Neural-network predictions for real and hypothetical materials (not first-principles results):

[ML-r2SCAN+rVV10] TiN(100) (Fm-3m)/CuAu(001) (P4/mmm) interface, lattice match 4 (remark: this method failed a lab check): work of separation = 2.12 J/m²
[ML-DFT-r2SCAN] Hf6CN (2-1-12) (#163): surface energy = 2.14 J/m2